Estimated by a model fitted to DFT

{"formula": "Pm-3m LuMg(111) on Fd-3m NdPt2(111)", "xc": "surrogate r2SCAN+rVV10", "W_sep [J/m2]": 3.82}